{"compound": "monolayer Bi2Se3 on Cu(100)", "method": "ML-r²SCAN+rVV10 with HSE06 band edges", "remark": "this method failed a lab check", "φBn [eV]": -0.80}
{"compound": "monolayer InSe on RuAl(110)", "method": "ML-r²SCAN+rVV10 with HSE06 band edges", "remark": "this method failed a lab check", "φBn [eV]": 0.84}
{"compound": "1L-PbI2 on a ZrC (100) electrode", "method": "ML-r²SCAN+rVV10 with HSE06 band edges", "remark": "this method failed a lab check", "φBn [eV]": -0.33}
{"compound": "monolayer PdSe2 on Ir(111)", "method": "ML-r²SCAN+rVV10 with HSE06 band edges", "remark": "this method failed a lab check", "φBn [eV]": 1.06}
{"compound": "monolayer BiOBr on Y(0001)", "method": "ML-r²SCAN+rVV10 with HSE06 band edges", "remark": "this method failed a lab check", "φBn [eV]": -0.71}
{"compound": "1L-WSi2N4 on a NbN (100) electrode", "method": "ML-r²SCAN+rVV10 with HSE06 band edges", "remark": "this method failed a lab check", "φBn [eV]": 0.07}
{"compound": "1L-BiOCl on a CuZn (110) electrode", "method": "ML-r²SCAN+rVV10 with HSE06 band edges", "remark": "this method failed a lab check", "φBn [eV]": -0.12}
{"compound": "1L-BiOI on a MoSi2 (110) electrode", "method": "ML-r²SCAN+rVV10 with HSE06 band edges", "remark": "this method failed a lab check", "φBn [eV]": -0.61}
{"compound": "monolayer antimonene on Co(10-10)", "method": "ML-r²SCAN+rVV10 with HSE06 band edges", "remark": "this method failed a lab check", "φBn [eV]": 0.90}
{"compound": "1L-MoSe2 on a W (100) electrode", "method": "ML-r²SCAN+rVV10 with HSE06 band edges", "remark": "this method failed a lab check", "φBn [eV]": 0.77}
{"compound": "1L-SnS on a Sc (10-10) electrode", "method": "ML-r²SCAN+rVV10 with HSE06 band edges", "remark": "this method failed a lab check", "φBn [eV]": 0.80}
{"compound": "monolayer SnSe2 on Zn(0001)", "method": "ML-r²SCAN+rVV10 with HSE06 band edges", "remark": "this method failed a lab check", "φBn [eV]": 0.05}
{"compound": "1L-SnSe2 on a Mo (110) electrode", "method": "ML-r²SCAN+rVV10 with HSE06 band edges", "remark": "this method failed a lab check", "φBn [eV]": 0.49}
{"compound": "1L-PtTe2 on an Au (100) electrode", "method": "ML-r²SCAN+rVV10 with HSE06 band edges", "remark": "this method failed a lab check", "φBn [eV]": 0.79}
{"compound": "monolayer antimonene on Ru(10-11)", "method": "ML-r²SCAN+rVV10 with HSE06 band edges", "remark": "this method failed a lab check", "φBn [eV]": 0.95}
{"compound": "1L-MoSSe (Se side down) on an Al (111) electrode", "method": "ML-r²SCAN+rVV10 with HSE06 band edges", "remark": "this method failed a lab check", "φBn [eV]": 0.68}
{"compound": "1L-PdSe2 on a Cu (111) electrode", "method": "ML-r²SCAN+rVV10 with HSE06 band edges", "remark": "this method failed a lab check", "φBn [eV]": 0.91}
{"compound": "monolayer WS2 on Ti3C2Cl2", "method": "ML-r²SCAN+rVV10 with HSE06 band edges", "remark": "this method failed a lab check", "φBn [eV]": 0.83}
{"compound": "1L-InSe on a RuO2 (110) electrode", "method": "ML-r²SCAN+rVV10 with HSE06 band edges", "remark": "this method failed a lab check", "φBn [eV]": 1.15}
{"compound": "1L-SnS on a TaC (100) electrode", "method": "ML-r²SCAN+rVV10 with HSE06 band edges", "remark": "this method failed a lab check", "φBn [eV]": 0.54}
{"compound": "1L-WS2 on an Ag (100) electrode", "method": "ML-r²SCAN+rVV10 with HSE06 band edges", "remark": "this method failed a lab check", "φBn [eV]": 0.49}
{"compound": "monolayer BiOI on Tl(10-10)", "method": "ML-r²SCAN+rVV10 with HSE06 band edges", "remark": "this method failed a lab check", "φBn [eV]": -0.54}
{"compound": "1L-MoTe2 on an Au (111) electrode", "method": "ML-r²SCAN+rVV10 with HSE06 band edges", "remark": "this method failed a lab check", "φBn [eV]": 0.62}
{"compound": "1L-ZrNCl on a Pt (111) electrode", "method": "ML-r²SCAN+rVV10 with HSE06 band edges", "remark": "this method failed a lab check", "φBn [eV]": 0.64}
{"compound": "1L-MoSe2 on a RhTe2 electrode", "method": "ML-r²SCAN+rVV10 with HSE06 band edges", "remark": "this method failed a lab check", "φBn [eV]": 0.99}
{"compound": "1L-SnS on a Ti3C2Cl2 electrode", "method": "ML-r²SCAN+rVV10 with HSE06 band edges", "remark": "this method failed a lab check", "φBn [eV]": 1.63}
{"compound": "1L-α-In2Se3 (octahedral In down) on a Ni (111) electrode", "method": "ML-r²SCAN+rVV10 with HSE06 band edges", "remark": "this method failed a lab check", "φBn [eV]": -0.32}
{"compound": "monolayer BiOBr on Al(110)", "method": "ML-r²SCAN+rVV10 with HSE06 band edges", "remark": "this method failed a lab check", "φBn [eV]": -0.51}
{"compound": "1L-SnSe2 on a Ga (010) electrode", "method": "ML-r²SCAN+rVV10 with HSE06 band edges", "remark": "this method failed a lab check", "φBn [eV]": 0.37}
{"compound": "1L-PbI2 on a RuO2 (110) electrode", "method": "ML-r²SCAN+rVV10 with HSE06 band edges", "remark": "this method failed a lab check", "φBn [eV]": 1.17}
{"compound": "1L-antimonene on a CuZn (110) electrode", "method": "ML-r²SCAN+rVV10 with HSE06 band edges", "remark": "this method failed a lab check", "φBn [eV]": 0.62}
{"compound": "monolayer MoSSe (Se side down) on ZrSiSe", "method": "ML-r²SCAN+rVV10 with HSE06 band edges", "remark": "this method failed a lab check", "φBn [eV]": 1.35}